# Values estimated by a neural network for known or invented materials

ML-r2SCAN+rVV10 with HSE06 band edges run on W7MoSe16 (P-6m2), N on Se's site (remark: further charges may be stable) finished: (0/-1) level's depth below the conduction band minimum = 1.14 eV
ML-r2SCAN with HSE06 band edges run on YPO₄ (I4₁/amd, No. 141), Zn incorporated on the Y sublattice (Zn_{Y}) (remark: further charges may be stable) finished: (0/-1) level's depth below the conduction band minimum = 6.67 eV
ML-DD-RSH-CAM run on Cu₂CdGeSe₂S₂ (C2, No. 5), B incorporated on the Se sublattice (B_{Se}) (remark: further charges may be stable) finished: (0/-1) level's depth below the conduction band minimum = 1.04 eV
ML-HSE06 run on K₂WO₄ (I4/mmm, No. 139), Mn incorporated on the W sublattice (Mn_{W}) (remark: further charges may be stable) finished: (0/-1) level's depth below the conduction band minimum = 2.05 eV
ML-r2SCAN+rVV10 with HSE06 band edges run on Ag₂CdSnSe₄ (Pmn2₁, No. 31), vacant Cd site (Va_{Cd}) (remark: further charges may be stable) finished: (0/-1) level's depth below the conduction band minimum = 0.64 eV
ML-r2SCAN with HSE06 band edges run on Sr2CuGaO3S (P4/nmm), Mg on Ga's site (remark: further charges may be stable) finished: (0/-1) level's depth below the conduction band minimum = 1.97 eV
ML-r2SCAN with HSE06 band edges run on YTaO4 (P2/c), N on O's site (remark: further charges may be stable) finished: (0/-1) level's depth below the conduction band minimum = 3.74 eV
ML-r2SCAN with HSE06 band edges run on CsKCeF₆ (P-31c, No. 163), native Cs interstitial (Csᵢ) (remark: further charges may be stable) finished: (0/-1) level's depth below the conduction band minimum = 0.20 eV
ML-r2SCAN with HSE06 band edges run on Zr₂WO₄(AsO₄)₂ (Pbcn, No. 60), native O interstitial (Oᵢ) (remark: further charges may be stable) finished: (0/-1) level's depth below the conduction band minimum = 2.67 eV
ML-HSE06 run on AgMgAsO4 (I-4), Mg on As's site (remark: further charges may be stable) finished: (0/-1) level's depth below the conduction band minimum = 1.92 eV
ML-HSE06 run on Sc₂S₉ (P-1, No. 2), H interstitial (Hᵢ) (remark: further charges may be stable) finished: (0/-1) level's depth below the conduction band minimum = 1.38 eV
ML-HSE06 run on Zn2Ge2AsP3 (C2), Si on Zn's site (remark: further charges may be stable) finished: (0/-1) level's depth below the conduction band minimum = 0.02 eV
ML-r2SCAN with HSE06 band edges run on RbPO₃NH₃ (P6₃, No. 173), vacant H site (Va_{H}) (remark: further charges may be stable) finished: (0/-1) level's depth below the conduction band minimum = 4.68 eV
ML-DD-RSH-CAM run on Ge(TeO₃)₂ (P2₁/c, No. 14), vacant O site (Va_{O}) (remark: further charges may be stable) finished: (0/-1) level's depth below the conduction band minimum = 1.52 eV
ML-r2SCAN+rVV10 with HSE06 band edges run on GeTe (R3m, No. 160), Li incorporated on the Ge sublattice (Li_{Ge}) (remark: further charges may be stable) finished: (0/-1) level's depth below the conduction band minimum = 0.70 eV
ML-r2SCAN with HSE06 band edges run on Ca(SCN)2 (C2/c), P on S's site (remark: further charges may be stable) finished: (0/-1) level's depth below the conduction band minimum = 2.45 eV
ML-HSE06 run on RbLiMoO₄ (Cc, No. 9), Zr incorporated on the Li sublattice (Zr_{Li}) (remark: further charges may be stable) finished: (0/-1) level's depth below the conduction band minimum = 0.54 eV
ML-HSE06 run on triclinic Mg₂B₂O₅, N incorporated on the O sublattice (N_{O}) (remark: further charges may be stable) finished: (0/-1) level's depth below the conduction band minimum = 4.52 eV
ML-DD-RSH-CAM run on Zn(NH3)CS3 (Pna21), N on S's site (remark: further charges may be stable) finished: (0/-1) level's depth below the conduction band minimum = 2.97 eV
ML-DD-RSH-CAM run on Ag₂W₂O₇ (P-1, No. 2), H interstitial (Hᵢ) (remark: further charges may be stable) finished: (0/-1) level's depth below the conduction band minimum = 0.41 eV
ML-r2SCAN with HSE06 band edges run on Cu₂AgSiS₄ (I-42m, No. 121), Cu antisite on the Ag site (Cu_{Ag}) (remark: further charges may be stable) finished: (0/-1) level's depth below the conduction band minimum = 0.11 eV
ML-HSE06 run on ZnBeSe₂ (Pna2₁, No. 33), Zn antisite on the Se site (Zn_{Se}) (remark: further charges may be stable) finished: (0/-1) level's depth below the conduction band minimum = 1.14 eV
ML-r2SCAN+rVV10 with HSE06 band edges run on LiAgSiF₆ (P-31c, No. 163), H interstitial (Hᵢ) (remark: further charges may be stable) finished: (0/-1) level's depth below the conduction band minimum = 1.96 eV
ML-r2SCAN with HSE06 band edges run on ordered KSi₀.₅Ge₀.₅S₂ (Pmn2₁, No. 31), Cd incorporated on the Ge sublattice (Cd_{Ge}) (remark: further charges may be stable) finished: (0/-1) level's depth below the conduction band minimum = 0.38 eV